Surrogate-model predictions

polar orthorhombic HfO2, extra Co atom between lattice sites next to a vacant Hf site | ML-estimated HSE06 (remark: shallow levels aren't counted) | (+1/-1) level measured from the valence band maximum 1.42 eV